Estimates, from a fitted model

For each compound: ML-estimated Young's modulus [gigapascals]; ML-estimated enthalpy of formation ΔH_f [eV/atom]; ML-estimated thermal conductivity κ [W/(cm K)]; ML-estimated volume per atom [Å³]; ML-estimated melting point [kelvin]
Zr5TiSi6, 251 -0.96 0.193 17.12 2463
CaAl1.2Pt0.8 (Fd-3m, #227), 99 -0.85 0.303 20.2 1586
Er2 Ge3 Hf1 Mg1, 139 -0.77 0.109 20.6 1784
Mn0.06Nb0.94N (Fm-3m, #225), 397 -1.14 0.297 10.64 2595
Ti2.06Ni2Sn0.94, 188 -0.51 0.084 14.86 1536
Au0.91Fe0.09 (Fm-3m, #225), 84 0.04 0.454 16.60 1142
Ti0.54Ta0.342Nb0.038V0.08C, 498 -0.86 0.205 10.59 3154
Gd0.95Ce0.05, 53 -0.07 0.063 33.2 1455
Ti0.93Ta0.07C (Fm-3m, #225), 466 -0.98 0.364 10.59 3235
HfNbTaTiPtC5, 345 -0.65 0.127 11.42 2516
Zr0.8Ta0.2C0.82 (Fm-3m), 368 -1.01 0.264 13.59 3341
Ti0.495Nb0.055Ta0.44V0.01C, 516 -0.90 0.281 10.69 3387
B2 Cr1 Zr2 (P4/mbm, #127), 325 -0.68 0.219 12.96 2298
C3 N1 V2 Zr2, 403 -0.97 0.173 10.98 2850
CuCd0.9Mg0.1InSe3, 50 -0.60 0.0164 25.6 1181
N1 Nb8 Sr9 Ti2, 41.9 -0.03 0.0284 30.1 1141
La2Co16.7Zr0.3, 146 -0.06 0.148 13.71 1527
Si1 Zr3, 166 -0.63 0.066 20.3 2060
O7 Rb2 Ti3, 116 -3.05 0.0213 14.59 1544
Er2Ni1.78In0.17Sn0.83, 111 -0.61 0.177 19.68 1450
Er1 V13, 107 -0.02 0.139 14.82 1809
Ti0.28Ta0.69V0.012Ni0.018C, 500 -0.80 0.279 10.77 3402
Zr2SiSn, 174 -0.85 0.228 20.0 2055
N1 Ru1 Si1, 363 -0.59 0.181 11.35 1783